Estimates for ideal, clean interfaces

Crystal & Functional & Remark & Work of separation [J/m²] \\
\hline
Au(111)/CuMnAs(100) stack & ML-predicted r²SCAN+rVV10 & - & 2.2 \\
Te₂SO₇(010)/AgBr(100) stack & ML-predicted r²SCAN+rVV10 & - & 0.2 \\
TaNi₃(010)/hexagonal CdSe(101̄0) stack & ML-predicted r²SCAN+rVV10 & this method failed a lab check: work of separation & 2.1 \\
Pd(111) on Mo2N(101) (anti-anatase structure) & ML-predicted r²SCAN+rVV10 & this method has passed no lab check, and failed one on pairs that react & 3.7 \\
Fm-3m LaMg3(110) on Pm-3m TaIr3(100) & ML-predicted r²SCAN+rVV10 & - & 3.8 \\
I41/amd Mo2N(001) on Fm-3m ErSb(100) & ML-predicted r²SCAN+rVV10 & - & 2.8 \\
AuSn(101̄0)/GeSb₂Te₄(0001) stack & ML-predicted r²SCAN+rVV10 & this method failed a lab check: work of separation & 0.5 \\
Pbcn V2C(111) on I4/mmm Mn2Au(001) & ML-predicted r²SCAN+rVV10 & - & 4.1 \\